Neural-network predictions (not calculations):

51.9ZrO<sub>2</sub>·16.5In<sub>2</sub>O<sub>3</sub>·21.5WO<sub>3</sub>·10.1Ga<sub>2</sub>O<sub>3</sub> glass by ML-r2SCAN with HSE06's shift (remark: a learned potential made the glass; this method failed a lab check) -> estimated band gap energy by the Tauc method 4.14 eV
Re(0001)/1L PdS<sub>2</sub> by ML-r2SCAN+rVV10 with HSE06 band edges (remark: this method failed a lab check) -> electron injection barrier 0.92 eV
Li<sub>8</sub>La<sub>4</sub>TiNb<sub>7</sub>O<sub>28</sub>(011) surface [Cm] by ML-DFT (r2SCAN) -> γ<sub>surf</sub> 1.03 J m⁻²
junction between PbHfO<sub>3</sub> and Sr<sub>0.5</sub>Pb<sub>0.5</sub>Sn<sub>0.75</sub>Ti<sub>0.25</sub>O<sub>3</sub> on a (001) BaTiO<sub>3</sub> substrate by an ML model of a dielectric-dependent hybrid+SOC (remark: this method failed a lab check) -> valence band offset (PbHfO<sub>3</sub> relative to Sr<sub>0.5</sub>Pb<sub>0.5</sub>Sn<sub>0.75</sub>Ti<sub>0.25</sub>O<sub>3</sub>) 0.12 eV
65.3Al<sub>2</sub>O<sub>3</sub>·21.5ZrO<sub>2</sub>·13.2TiO<sub>2</sub> glass by ML-DFT (r2SCAN) (remark: a learned potential made the glass) -> static dielectric constant 11.5
Zr<sub>4</sub>PN<sub>2</sub>S [P-6m2] by ML-DFT (r2SCAN) -> formation enthalpy -1.75 eV/atom
CdSnAs<sub>2</sub>(112) surface [I-42d], from the bulk band edges by ML-r2SCAN+rVV10 -> VBM depth below vacuum 4.96 eV
Pt<sub>31</sub>HfS<sub>32</sub> [Imm2] by ML-DFT (r2SCAN) -> estimated bandgap 0.25 eV
Bi(0001)/1L HfSe<sub>2</sub> by ML-r2SCAN+rVV10 with HSE06 band edges (remark: this method failed a lab check) -> electron injection barrier 0.19 eV
InLa<sub>15</sub>Br<sub>48</sub> [Cm] by ML-HSE06+D3 -> estimated bandgap 3.81 eV
Np2Tl4SnSbSe12 [P3] by ML-hybrid DFT (HSE06) -> estimated bandgap 0.70 eV
Bi [R-3m], Rh as a dilute alloying solute by ML-r2SCAN+rVV10 -> ΔH<sub>sol</sub> (elemental solute reference) 1.18 eV